ruthenium diphosphide in Pnnm, no. 58, substitutional S impurity at the P site (SP) / ML-HSE06 (remark: further charges may be stable) / (+1/0) defect level above the top of the valence band: 1.05 eV
Hf-Ni-Bi compound Hf3Ni4Bi4 in P3, no. 143, Bi vacancy (VBi) / ML-HSE06 (remark: further charges may be stable) / (+1/0) defect level above the top of the valence band: 0.34 eV
barium magnesium arsenide (Ba2MgAs2) in Cmc21, no. 36, substitutional Er impurity at the Ba site (ErBa) / ML-r2SCAN+rVV10 with HSE06 band edges (remark: further charges may be stable; 4f levels left out) / (+1/0) defect level above the top of the valence band: 1.49 eV
Li-Lu-Pt-Be compound LiLuPt2Be8 in R3m, no. 160, Be-on-Pt antisite (BePt) / ML-HSE06 (remark: further charges may be stable) / (+1/0) defect level above the top of the valence band: 0.26 eV
Nd4TeSe5 in P21/m, Se vacancy / ML-DD-RSH-CAM (remark: further charges may be stable; 4f levels left out) / (+1/0) defect level above the top of the valence band: 1.02 eV
platinum ruthenium oxide (Pt7RuO16) in P1, no. 1, Ru vacancy (VRu) / ML-r2SCAN with HSE06 band edges (remark: further charges may be stable) / (+1/0) defect level above the top of the valence band: 0.50 eV
LiPF6 in R-3, interstitial F / ML-HSE06 (remark: further charges may be stable) / (+1/0) defect level above the top of the valence band: 1.20 eV
calcium thiocyanate in C2/c, no. 15, substitutional O impurity at the N site (ON) / ML-HSE06 (remark: further charges may be stable) / (+1/0) defect level above the top of the valence band: 2.42 eV
Zn2MoO4(TeO3) in P21, no. 4, substitutional N impurity at the O site (NO) / ML-r2SCAN with HSE06 band edges (remark: further charges may be stable) / (+1/0) defect level above the top of the valence band: 1.28 eV
magnesium tantalum indium nitride (Mg3Ta3In2N9) in Fmm2, no. 42, H interstitial (H_i) / ML-DD-RSH-CAM (remark: further charges may be stable) / (+1/0) defect level above the top of the valence band: 2.08 eV
Ag2CdSnSe3S in Cm, no. 8, substitutional Sr impurity at the Ag site (SrAg) / ML-r2SCAN+rVV10 with HSE06 band edges (remark: further charges may be stable) / (+1/0) defect level above the top of the valence band: 0.81 eV
La3Cu3Bi4 in I-43d, Pb on Bi's site / ML-r2SCAN+rVV10 with HSE06 band edges (remark: further charges may be stable) / (+1/0) defect level above the top of the valence band: 0.01 eV
bismuth aluminum oxide (BiAlO3) in R3c, no. 161, substitutional Sn impurity at the Bi site (SnBi) / ML-HSE06 (remark: further charges may be stable) / (+1/0) defect level above the top of the valence band: 2.24 eV
strontium calcium silicide (SrCaSi) in Pnma, no. 62, substitutional La impurity at the Ca site (LaCa) / ML-DD-RSH-CAM (remark: further charges may be stable) / (+1/0) defect level above the top of the valence band: 0.81 eV
silver cadmium gallium sulfide (AgCd2GaS4) in I-42m, no. 121, substitutional Mg impurity at the Ga site (MgGa) / ML-r2SCAN with HSE06 band edges (remark: further charges may be stable) / (+1/0) defect level above the top of the valence band: 0.07 eV
antimony(III) oxide fluoride in Pnma, no. 62, substitutional N impurity at the O site (NO) / ML-HSE06 (remark: further charges may be stable) / (+1/0) defect level above the top of the valence band: 0.63 eV